The ML-estimated energy of formation of Be3 Eu1 H8 equals -0.25 eV/atom.
The ML-estimated energy of formation of SrTiZnO4 equals -2.84 eV/atom.
The ML-estimated energy of formation of Cr1 In1 Li2 equals -0.11 eV/atom.
The ML-estimated energy of formation of O1 Rh1 equals -0.78 eV/atom.
The ML-estimated energy of formation of Pb3 Se4 equals -0.38 eV/atom.
The ML-estimated energy of formation of Al1 F1 O1 equals -3.73 eV/atom.
The ML-estimated energy of formation of AlHS2 equals -0.96 eV/atom.
The ML-estimated energy of formation of C6 Ru23 equals 0.17 eV/atom.
The ML-estimated energy of formation of Cl2 H1 K1 equals -1.63 eV/atom.
The ML-estimated energy of formation of Pt16O7 (I-43m) equals -0.53 eV/atom.
The ML-estimated energy of formation of Sr2Mg3H10 equals -0.29 eV/atom.
The ML-estimated energy of formation of Zr2Bi2S2O5 equals -2.17 eV/atom.
The ML-estimated energy of formation of O2 Tl2 equals -0.77 eV/atom.
The ML-estimated energy of formation of Cl15 Er2 Na6 P1 equals -2.14 eV/atom.
The ML-estimated energy of formation of Ag3 Cu1 Se2 equals -0.08 eV/atom.
The ML-estimated energy of formation of H5 Sb1 equals 0.24 eV/atom.